Machine-learning estimates for materials that may not exist (not calculations):

We ran an ML model of a learned potential on non-crystalline Ge₂₇Sb₂₂S₅₁ and found that its specific mass is 3.84 g/cm³. We ran ML-r2SCAN+rVV10 with HSE06 band edges on monolayer TiS3 on Co(0001) (remark: this method failed a lab check) and found that its n-type barrier height is 0.12 eV. When a crystalline Ta₃W electrode on amorphous ZrO₂, interfacial oxygen 2 nm⁻² is calculated with ML-DFT (r2SCAN) (remark: a learned potential made the glass), the unrelaxed work of adhesion is 3.73 J/m2. We ran ML-r2SCAN+rVV10 on a (110) slab of cubic Y₂CdSe₄ (space group Fd3̄m) (from the bulk band edges) and found that its ionization potential is 5.86 eV. We ran ML-DFT (r2SCAN) on a (101) slab of orthorhombic Ho₂Pt (space group Pnma) and found that its γ_surf is 1.19 J/m2. We ran ML-DFT (r2SCAN) on Pd and Al on each other's sites in La6Pd13Al4 (space group Im-3m) (charge: 0) and found that its energy cost of swapping two nearby atoms is 1.27 eV. We ran ML-r2SCAN+rVV10 with HSE06 band edges on an Ir(001) coating on GaN(112̄0) (wurtzite type) and found that its n-type barrier height is 1.52 eV. When cubic MgHfPd₂ (space group Fm3̄m) is calculated with ML-DFT (r2SCAN), the enthalpy of formation is -0.72 eV/atom. When non-crystalline (ZnO)₀.₄₀₄(SnO₂)₀.₃₉₄(GeO₂)₀.₁₃₈(Ga₂O₃)₀.₀₆₄ is calculated with ML-r2SCAN+rVV10 (remark: a learned potential made the glass), the formation energy per atom is -1.73 eV/atom. We ran ML-DFT (r2SCAN) on amorphous Co90B5P5 (remark: a learned potential made the glass) and found that its formation energy per atom is 0.05 eV/atom. We ran ML-DFT (r2SCAN) on a (110) slab of cubic Gd₄PdGa₁₂ (space group Im3̄m) and found that its γ_surf is 1.18 J/m2. We ran ML-hybrid DFT (HSE06) on Cs2Pd3Se5S5 (space group C2/c) and found that its clamped-ion dielectric permittivity ε(∞) is 6.05. When trigonal Hf₃ScSi₃N₉ (space group P3̄1c) is calculated with ML-r2SCAN, quasi-harmonic to first order, the r2SCAN-calculated average linear thermal expansivity at T = 300 K is 4.3 10⁻⁶/K. When triclinic Fe₇Sc(PS₄)₈ (space group P1) is calculated with ML-r2SCAN+U, the shear modulus is 9.4 GPa. When orthorhombic Cr₃C₂(001) on top of cubic ZnS(100), lattice match 2 is calculated with ML-r2SCAN+rVV10 with HSE06 band edges (remark: this method failed a lab check), the n-type barrier height is 1.66 eV. When monoclinic Mg₂HgZn₂S₅ (space group C2) (temperature: 300) is calculated with ML-r2SCAN+rVV10, the mean κ_lat at 300 K with no phonon–isotope scattering (r2SCAN phonon BTE) is 3.3 W m⁻¹ K⁻¹. When a (102̄) slab of monoclinic La₃SbO₃ (space group C2/m) (from the bulk band edges) is calculated with ML-DFT (r2SCAN), the ionization potential is 2.99 eV. When SrPt2Al9 (space group I41/amd) is calculated with ML-DFT (r2SCAN), the enthalpy of formation is -0.55 eV/atom. When PbTiO3/LaAl0.5Sc0.5O3 on PbSnO3(001) is calculated with an ML model of a dielectric-dependent hybrid + spin-orbit coupling (remark: this method failed a lab check), the valence band lineup (first layer measured from the second layer) is 1.13 eV. We ran ML-HSEsol on Mn4Al6O13 (space group I-43m) and found that its predicted energy gap is 4.05 eV. We ran ML-DFT (r2SCAN) on orthorhombic K₂C₂O₃ (space group Cmc2₁) (temperature: 300) and found that its mean κ_lat at 300 K with no phonon–isotope scattering (r2SCAN phonon BTE) is 0.84 W m⁻¹ K⁻¹. When amorphous Ti91Ta9 oxynitride with 23% N is calculated with ML-r2SCAN+rVV10 (remark: a learned potential made the glass), the formation energy per atom is -2.82 eV/atom. We ran ML-DFT (r2SCAN) on crystalline Hf3Zr on amorphous Al2O3 with 4.5 O/nm² between them (remark: a learned potential made the glass; this method failed a lab check) and found that its gate electrode EWF is 3.56 eV. We ran ML-DFT (r2SCAN) on La/Sb site exchange in tetragonal LaSbO (space group P4/nmm) (charge: 0) and found that its energy cost of swapping two nearby atoms is 6.03 eV.